Formula, Symmetry, Method, Estimated band-gap energy [eV]
Tl2NpCl4F2, C2/m, ML-DD-r2SCANH, 4.41
Ba2As7I, P213, ML-DFT-HSE06, 2.11
ordered Al0.5Ga0.5H3, I-43m, ML-DFT-HSE06, 5.12
B8H4N8Tl2, C2/c, ML-DFT-HSE06, 3.29